Estimated by a model fitted to DFT

With ML-r2SCAN+rVV10, we obtain for a film of FePt(100) on Ta2B(211) a work of interfacial separation of 5 J/m².
With ML-r2SCAN+rVV10, we obtain for a film of CoSn2(110) on Pt(100) a work of interfacial separation of 3.61 J/m².
With ML-r2SCAN+rVV10, we obtain for a film of Bi4Se3(0001) on TlInS2(10-10) (remark: this method failed a lab check: work of separation) a work of interfacial separation of 0.3 J/m².
Calculations on the fluorite-structured CeO2(110)–Al(001) interface with ML-r2SCAN+rVV10 (remark: this method failed a lab check: a work of adhesion's change between two substrates) yield a work of separation (WoS) of 1.69 J/m².
With ML-r2SCAN+rVV10, we obtain for Immm V3B4(001) on I4/mmm Pt2Si(101) a work of interfacial separation of 3.94 J/m².
With ML-r2SCAN+rVV10, we obtain for a film of AlO2H(100) on PbS(100) a work of interfacial separation of 0.43 J/m².
With ML-r2SCAN+rVV10, we obtain for a film of ScPt3(111) on LaMg(100) a work of interfacial separation of 3.25 J/m².
Calculations on a film of TaIr3(100) on Na(110) with ML-r2SCAN+rVV10 yield a work of interfacial separation of 1.74 J/m².